# Predictions of a model fitted to DFT for possibly hypothetical materials

ML-r2SCAN gives Sr2CuAlO3S [P4/nmm] an energy offset ΔE to the next same-spin valence band of 0.00 eV.